# Values estimated by a neural network (not first-principles results)

We ran ML-r²SCAN+U and HSE06 on CsFe(HPO3)2 (space group P63mc) and found that its highest shear-mode piezoelectric charge coefficient is 7.9 pC/N.
When intermetallic YNb2Ga4 (space group I4/mmm) is calculated with ML-r2SCAN, the interband ε_2 at 0.5 eV is 42.8.